Q: What does ML-r²SCAN+rVV10 shifted to the HSE06 gap give for Sc10Pu5Rb4Cs6S30 [P1, #1]?
A: The birefringence at 589 nm is 0.3.

Task: estimate the ML-r²SCAN+U shifted to the HSE06 gap result for FeTlTbB3O9 [P-1, #2].
Answer: birefringence at 589 nm 0.13

Task: estimate the ML-r²SCAN shifted to the HSE06 gap result for U2Ac2CaSrN8 [P2_1, #4].
Answer: birefringence at 589 nm 0.16

Q: What does ML-r²SCAN+rVV10 shifted to the HSE06 gap give for MnRa2GeS5 [Cmc2_1, #36]?
A: The birefringence at 589 nm is 0.14.

Q: What does ML-r²SCAN shifted to the HSE06 gap give for Tb3Lu5O12 [P1]?
A: The birefringence at 589 nm is 0.0023.

Q: What does ML-r²SCAN+rVV10 shifted to the HSE06 gap give for C4H11NO6Tc2 [P-1, #2]?
A: The birefringence at 589 nm is 0.08.

Q: What does ML-r²SCAN+U shifted to the HSE06 gap give for TaMnHg2O6 [C2/c, #15]?
A: The birefringence at 589 nm is 0.3.

Task: estimate the ML-r²SCAN shifted to the HSE06 gap result for Cr2LaAgO8 [I-4m2, #119].
Answer: birefringence at 589 nm 0.21

Q: What does ML-r²SCAN+U shifted to the HSE06 gap give for LiNaMoCl6 [C2/m]?
A: The birefringence at 589 nm is 0.18.

Task: estimate the ML-r²SCAN+rVV10 shifted to the HSE06 gap result for NdGdCdO10 [P-1].
Answer: birefringence at 589 nm 0.15

Q: What does ML-r²SCAN shifted to the HSE06 gap give for Mo2GdRbO8 [P2_1, #4]?
A: The birefringence at 589 nm is 0.03.

Q: What does ML-r²SCAN shifted to the HSE06 gap give for CsTlPuO4 [Cmcm]?
A: The birefringence at 589 nm is 0.18.